Estimates, from a fitted model

ML-estimated fundamental band gap (VCl2.4Br0.6): 1.72 electron volts
ML-estimated fundamental band gap (In0.11Ga0.89As0.3P0.7): 1.94 electron volts